- Ta(110) on YTaO4(010) (M′-fergusonite structure): ML-r2SCAN+rVV10 (remark: this method failed a lab check) reversible work per unit area to separate the interface into two free surfaces 1.72 J m-2
- Sb(0001) on LaPO4(010) (monazite structure): ML-r2SCAN+rVV10 (remark: this method failed a lab check) reversible work per unit area to separate the interface into two free surfaces 0.26 J m-2
- osmium (0001) bonded to β-gallia-type gallium oxide (100): ML-r2SCAN+rVV10 (remark: this method failed a lab check) reversible work per unit area to separate the interface into two free surfaces 1.09 J m-2
- barium (110) bonded to lithium aluminate (100): ML-r2SCAN+rVV10 (remark: this method failed a lab check) reversible work per unit area to separate the interface into two free surfaces 0.47 J m-2
- platinum (001) bonded to tin monoxide (001): ML-r2SCAN+rVV10 (remark: this method failed a lab check) reversible work per unit area to separate the interface into two free surfaces 2.57 J m-2
- palladium (001) bonded to Ga-terminated Ti2GaC (0001): ML-r2SCAN+rVV10 (remark: this method failed a lab check) reversible work per unit area to separate the interface into two free surfaces 4.41 J m-2
- iridium (001) bonded to aluminum fluoride (01−12): ML-r2SCAN+rVV10 (remark: this method failed a lab check) reversible work per unit area to separate the interface into two free surfaces 0.46 J m-2
- strontium (001) bonded to Hf-terminated hafnium diboride (0001): ML-r2SCAN+rVV10 (remark: this method failed a lab check) reversible work per unit area to separate the interface into two free surfaces 1.71 J m-2
- scandium trialuminide (111) bonded to molybdenum disilicide (101): ML-r2SCAN+rVV10 (remark: this method failed a lab check) reversible work per unit area to separate the interface into two free surfaces 2.77 J m-2
- aluminum (111) bonded to indium tantalate (010): ML-r2SCAN+rVV10 (remark: this method failed a lab check) reversible work per unit area to separate the interface into two free surfaces 1.60 J m-2
- cobalt (0001) bonded to diamond-type carbon (110): ML-r2SCAN+rVV10 (remark: this method failed a lab check) reversible work per unit area to separate the interface into two free surfaces 4.70 J m-2
- Cd(0001) on Si3N4(10−10) (α-silicon nitride structure): ML-r2SCAN+rVV10 (remark: this method failed a lab check) reversible work per unit area to separate the interface into two free surfaces 1.30 J m-2
- CuZn(110) on RuO2(100) (rutile structure): ML-r2SCAN+rVV10 (remark: this method failed a lab check) reversible work per unit area to separate the interface into two free surfaces 2.00 J m-2
- K(110) on YF3(010) (β-YF3 structure): ML-r2SCAN+rVV10 (remark: this method failed a lab check) reversible work per unit area to separate the interface into two free surfaces 0.24 J m-2
- iridium (001) bonded to tellurium dioxide (100): ML-r2SCAN+rVV10 (remark: this method failed a lab check) reversible work per unit area to separate the interface into two free surfaces 1.37 J m-2
- aluminum (111) bonded to lead fluoride (110): ML-r2SCAN+rVV10 (remark: this method failed a lab check) reversible work per unit area to separate the interface into two free surfaces 0.66 J m-2
- scandium (0001) bonded to Si-terminated titanium silicon carbide (0001): ML-r2SCAN+rVV10 (remark: this method failed a lab check) reversible work per unit area to separate the interface into two free surfaces 4.20 J m-2
- Ir(111) on Nb2C(01−11) (anti-CdI2 structure): ML-r2SCAN+rVV10 (remark: this method failed a lab check) reversible work per unit area to separate the interface into two free surfaces 4.82 J m-2
- rhodium (111) bonded to Sr-terminated strontium hafnate (010): ML-r2SCAN+rVV10 (remark: this method failed a lab check) reversible work per unit area to separate the interface into two free surfaces 1.13 J m-2
- strontium (111) bonded to Ca-terminated calcium zirconate (010): ML-r2SCAN+rVV10 (remark: this method failed a lab check) reversible work per unit area to separate the interface into two free surfaces 0.86 J m-2
- Sb(0001) on MgO(110) (rock salt structure): ML-r2SCAN+rVV10 (remark: this method failed a lab check) reversible work per unit area to separate the interface into two free surfaces 0.56 J m-2
- Pt(111) on Ti5Si3(10−10) (Mn5Si3 structure): ML-r2SCAN+rVV10 (remark: this method failed a lab check) reversible work per unit area to separate the interface into two free surfaces 5.29 J m-2
- rhodium (111) bonded to N-terminated ε-TaN-type tantalum nitride (11−21): ML-r2SCAN+rVV10 (remark: this method failed a lab check) reversible work per unit area to separate the interface into two free surfaces 3.50 J m-2
- Rh(111) on NbC(110) (rock salt structure): ML-r2SCAN+rVV10 (remark: this method failed a lab check) reversible work per unit area to separate the interface into two free surfaces 4.91 J m-2